formula & symmetry & system & theory & remark & result \\
\hline
Mg2TaN3 & C2/m & Zr on Ta's site, in the growth that favours it most & ML-r2SCAN with HSE06 band edges & further charges may be stable & defect formation energy E^f for a mid-gap Fermi level 0.54 eV \\
RbSr2OsO5 & Immm & interstitial O, in the growth that favours it most & ML-r2SCAN with HSE06 band edges & further charges may be stable & defect formation energy E^f for a mid-gap Fermi level 1.55 eV \\
SrO2·8H2O & P2/c, monoclinic & Cl_O center, optimal growth conditions for forming the defect & ML-r2SCAN with HSE06 band edges & further charges may be stable & defect formation energy E^f for a mid-gap Fermi level 1.45 eV \\
AgLaSe2 & P212121, orthorhombic & V_La center, optimal growth conditions for forming the defect & ML-r2SCAN+rVV10 with HSE06 band edges & further charges may be stable & defect formation energy E^f for a mid-gap Fermi level 0.69 eV \\
BeRbCsF4 & P21/m, monoclinic & Rb_F center, optimal growth conditions for forming the defect & ML-r2SCAN with HSE06 band edges & further charges may be stable & defect formation energy E^f for a mid-gap Fermi level 0.78 eV \\
monoclinic Nd$_3$Sc$_4$Ag$_3$S$_{16}$ & C2 & Nd on the Ag site, in the growth that favours it most & ML-r2SCAN with HSE06 band edges & further charges may be stable & defect formation energy E^f for a mid-gap Fermi level 1.97 eV \\
MgKAsO4 & Pna21, orthorhombic & N_O center, optimal growth conditions for forming the defect & ML-r2SCAN with HSE06 band edges & further charges may be stable & defect formation energy E^f for a mid-gap Fermi level 3.66 eV \\
Zn2BaO3 & Immm, orthorhombic & C_O center, optimal growth conditions for forming the defect & ML-r2SCAN with HSE06 band edges & further charges may be stable & defect formation energy E^f for a mid-gap Fermi level 4.21 eV \\
Be4LiP3 & Cmcm, orthorhombic & Be_P center, optimal growth conditions for forming the defect & ML-r2SCAN+rVV10 with HSE06 band edges & further charges may be stable & defect formation energy E^f for a mid-gap Fermi level 2.52 eV \\
PoPbO4 & I41/a, tetragonal & Cu_i center & an ML model of the study of a defect (r2SCAN, against HSE06's band edges) & further charges may be stable & defect formation enthalpy at mid-gap EF under the growth conditions most favourable to the defect 0.70 eV \\
In3BiS6 & P21/m, monoclinic & O_In center, optimal growth conditions for forming the defect & ML-r2SCAN+rVV10 with HSE06 band edges & further charges may be stable & defect formation energy E^f for a mid-gap Fermi level 1.80 eV \\
Al2HgTe4 & I-42m, tetragonal & Te_i center & an ML model of the study of a defect (r2SCAN+rVV10, against HSE06's band edges) & further charges may be stable & defect formation enthalpy at mid-gap EF under the growth conditions most favourable to the defect 1.95 eV \\
Sb2OS2 & P-1 & F on O's site, in the growth that favours it most & ML-r2SCAN+rVV10 with HSE06 band edges & further charges may be stable & defect formation energy E^f for a mid-gap Fermi level -0.04 eV \\
GaZn2NaPN7 & P1, triclinic & Ga_i center, optimal growth conditions for forming the defect & ML-r2SCAN with HSE06 band edges & further charges may be stable & defect formation energy E^f for a mid-gap Fermi level 4.33 eV \\
ZnAl2GeN4 & I-42m & Fe on Ge's site & an ML model of the study of a defect (r2SCAN, against HSE06's band edges) & further charges may be stable & defect formation enthalpy at mid-gap EF under the growth conditions most favourable to the defect 2.08 eV \\
WIn6O12 & R-3, rhombohedral & F_O center & an ML model of the study of a defect (r2SCAN, against HSE06's band edges, with one trapped carrier's self-interaction removed) & further charges may be stable & defect formation enthalpy at mid-gap EF under the growth conditions most favourable to the defect -1.23 eV \\
Ca5SrO6 & C2/m, monoclinic & Li_Ca center, optimal growth conditions for forming the defect & ML-r2SCAN with HSE06 band edges & further charges may be stable & defect formation energy E^f for a mid-gap Fermi level -0.10 eV \\
CaAs2O6 & P-31m & N on O's site, in the growth that favours it most & ML-r2SCAN with HSE06 band edges & further charges may be stable & defect formation energy E^f for a mid-gap Fermi level 3.76 eV \\
V2BaTeO8 & P21/c, monoclinic & Sb_Te center, optimal growth conditions for forming the defect & ML-r2SCAN with HSE06 band edges & further charges may be stable & defect formation energy E^f for a mid-gap Fermi level 0.76 eV \\
YLiSb2S5 & C2/c, monoclinic & V_S center, optimal growth conditions for forming the defect & ML-r2SCAN+rVV10 with HSE06 band edges & further charges may be stable & defect formation energy E^f for a mid-gap Fermi level 1.23 eV \\
ordered ZnSe0.75S0.25 & R3m, rhombohedral & N_Se center, optimal growth conditions for forming the defect & ML-r2SCAN with HSE06 band edges & further charges may be stable & defect formation energy E^f for a mid-gap Fermi level 1.49 eV \\
W2ScCuO8 & C2/c, monoclinic & V_W center, optimal growth conditions for forming the defect & ML-r2SCAN with HSE06 band edges & further charges may be stable & defect formation energy E^f for a mid-gap Fermi level 1.52 eV \\
RuSe2 & Pnnm & interstitial H & an ML model of the study of a defect (r2SCAN, against HSE06's band edges) & further charges may be stable & defect formation enthalpy at mid-gap EF under the growth conditions most favourable to the defect 1.73 eV \\
Cd4ZnS5 & R3m & Li on Cd's site, in the growth that favours it most & ML-r2SCAN with HSE06 band edges & further charges may be stable & defect formation energy E^f for a mid-gap Fermi level 0.23 eV \\